Machine-learning estimates, not calculations

Within ML-predicted hybrid DFT (HSE06), a vanadium interstitial defect paired with a F interstitial defect in Si (silicon) is found to have a binding energy (positive if they attract) (between neutral defects) of 1.82 eV.

Within ML-estimated hybrid DFT (HSE06), C on O's site next to Ca on Si's site in α-quartz SiO2 (P3221) is found to have a binding energy (positive if they attract) (Fermi level at the valence band's top) of 6.21 eV.

Within ML-estimated hybrid DFT (HSE06), a Cu interstitial defect paired with S on the O site in ferroelectric orthorhombic hafnia is found to have a binding energy (positive if they attract) (S_O(-1) + Cu_i(-2) → S_O–Cu_i(-3)) of 1.01 eV.

Within ML-predicted hybrid DFT (HSE06), a C interstitial defect paired with Ge on the Ga site in GaN (gallium nitride) is found to have a binding energy (positive if they attract) (Ge_Ga(+1) + C_i(+1) → Ge_Ga–C_i(+2)) of -0.57 eV.

Within estimated hybrid DFT (HSE06), Nb on the Y site paired with N on the O site in cubic yttria (Ia-3, No. 206) is found to have a binding energy (positive if they attract) (N_O(+4) + Nb_Y(+2) → N_O–Nb_Y(+6)) of -1.68 eV.

Within ML-hybrid DFT (HSE06), Y on the Hf site paired with Ta on the Hf site in hafnon (hafnium silicate) is found to have a binding energy (positive if they attract) (between neutral defects) of 4.9 eV.

Pd on the Si site paired with Mo on the Si site in 3C-silicon carbide was studied in estimated hybrid DFT (HSE06), where its binding energy (positive if they attract) (Mo_Si(+2) + Pd_Si(0) → Mo_Si–Pd_Si(+2)) equals 0.22 eV.

As on In's site next to Te on P's site in zinc-blende InP (F-43m) was studied in ML-hybrid DFT (HSE06), where its binding energy (positive if they attract) (As_In(0) + Te_P(+1) → As_In–Te_P(+1)) equals 0.62 eV.